compound & symmetry & functional & photovoltaic efficiency limit of a 0.5 μm film from direct optical transitions [%] \\
\hline
Na$_{2}$CdSnSeS$_{3}$ & Cm & ML-r2SCAN+rVV10 shifted to the HSE06 gap & 8.1 \\